Q: What does ML-DFT-r2SCAN give for the (211) surface of ThCrN4 [Pmma]?
A: The electron work function is 3.68 eV.